Estimates, from a fitted model

Columns: ML-estimated band gap [eV]; ML-estimated modulus of elasticity [GPa]; ML-estimated thermal conductivity [W/(m K)]; ML-estimated high-frequency dielectric constant
Sr2MgCa9Se12 = 3.6 80 3.34 5.0
Ta2Co2O7 = 2.9 200 3.18 4.7
Mn2.87Sn0.13O4 = 2.1 140 3.72 5.3
Rh2Se3 = 0.53 140 3.99 23
Gd0.2Lu1.8O3 = 5.7 190 5.9 3.7
K2PdBr1.28Cl2.72 = 1.7 20 1.12 2.8
Zn2PSbS5 = 2.4 47 1.18 6.3
SrAlPSe = 2.4 79 3.54 6.1
Ni0.05Cr0.95NbO4 = 2.4 240 3.21 5.3
SrAsO2Br0.95I0.05 = 3.8 53 1.20 3.7
In0.57Ga0.43P = 1.9 100 14.8 9
FeV(TeO4)2 = 2.1 90 1.96 5.3
Cs5AsP4O12 = 4.7 29 0.98 2.5
LiV2I3O13 (space group Ima2) = 2.4 60 1.18 4.7
CaO3Zn2 = 3.9 100 6.2 3.5
RbAuTe3 = 0.8 26 0.57 11
K3YSi2O7 = 5.9 100 2.10 2.6
Ho3Ta0.94Se0.06O7 = 4.4 210 1.15 4.1
Ag0.92Na0.08Br = 2.5 22 0.356 4.5
DyErTi2S7 = 1.0 100 0.81 10
SiBi4Te7 = 0.20 48 0.83 31
Mg2MnC10Cl2O12 = 3.9 36 3.44 2.4
BaSi1.6Pb0.4 = 0.8 63 4.33 13
CsCe2TlSe4 = 1.8 45 0.80 5.4